Ca₃GeO₆ (Pnma) by ML-r2SCAN+rVV10 shifted to the HSE06 gap => E_onset (direct absorption, α = 1/μm) 5.26 eV